Surrogate-model predictions

Formula	System	Method	Complex binding energy with E_F at the valence band's top [eV]
4H-SiC	Re_C-Ti_Si complex	estimated HSE06	0.85